Output of a DFT surrogate for real and hypothetical materials.

Task: estimate the ML-r²SCAN+rVV10 result for CdSiSb2 [I-42d].
Answer: average lattice thermal conductivity κL at 300 K without isotope scattering (Boltzmann transport equation, r2SCAN) 6.0 W m⁻¹ K⁻¹

Q: What does ML-r²SCAN+rVV10 give for AgBaAs [P6̄m2] (at T = 300 K)?
A: The κL (isotopically pure) is 3.04 W m⁻¹ K⁻¹.

Task: estimate the ML-r2SCAN result for LiCu₃La₂O₆ [C2/m] (temperature: 300).
Answer: average lattice thermal conductivity κL at 300 K without isotope scattering (Boltzmann transport equation, r2SCAN) 3.19 W m⁻¹ K⁻¹

Task: estimate the ML-r²SCAN+U result for Ti₂VFeB₂HO₁₁ [P1̄] (at T = 300 K).
Answer: κL (isotopically pure) 8.1 W m⁻¹ K⁻¹

Task: estimate the ML-r2SCAN result for K2In2Pd2F15 [C2/c] (at 300 K).
Answer: κL (isotopically pure) 0.88 W m⁻¹ K⁻¹

Task: estimate the ML-r²SCAN+U result for Fe10O11 [P3221] (at 300 K).
Answer: κL (isotopically pure) 4.0 W m⁻¹ K⁻¹

Task: estimate the ML-r²SCAN+rVV10 result for Sr₃PtTe₄ [P1̄] (temperature: 300).
Answer: average lattice thermal conductivity κL at 300 K without isotope scattering (Boltzmann transport equation, r2SCAN) 1.49 W m⁻¹ K⁻¹

Task: estimate the ML-r2SCAN result for Tb₃ReO₇ [Amm2] (at T = 300 K).
Answer: κL (isotopically pure) 2.86 W m⁻¹ K⁻¹

Q: What does ML-r2SCAN give for Sr₂TiO(AsO₄)₂ [P2₁/c] (at T = 300 K)?
A: The κL (isotopically pure) is 1.75 W m⁻¹ K⁻¹.

Task: estimate the ML-r2SCAN result for Na₂Si₁₃C₁₃ [R3m] (temperature: 300).
Answer: average lattice thermal conductivity κL at 300 K without isotope scattering (Boltzmann transport equation, r2SCAN) 81 W m⁻¹ K⁻¹

Q: What does ML-r2SCAN give for Ba₂LiBe₅SbAs₄ [P4/nmm] (at T = 300 K)?
A: The κL (isotopically pure) is 5.7 W m⁻¹ K⁻¹.

Task: estimate the ML-r2SCAN result for Ca₂GeAs₂ [P2₁/c] (at T = 300 K).
Answer: κL (isotopically pure) 2.92 W m⁻¹ K⁻¹

Task: estimate the ML-r2SCAN result for BeGeP₂ [P4̄m2] (at T = 300 K).
Answer: κL (isotopically pure) 103 W m⁻¹ K⁻¹

Task: estimate the ML-r2SCAN result for NaAl₂CdOF₇ [R3̄] (at T = 300 K).
Answer: κL (isotopically pure) 2.79 W m⁻¹ K⁻¹

Task: estimate the ML-r2SCAN result for Fr2RaTl12H14 [C2/c] (at 300 K).
Answer: κL (isotopically pure) 0.46 W m⁻¹ K⁻¹

Task: estimate the ML-r2SCAN result for Zn2HgTe3 [Imm2] (temperature: 300).
Answer: average lattice thermal conductivity κL at 300 K without isotope scattering (Boltzmann transport equation, r2SCAN) 2.41 W m⁻¹ K⁻¹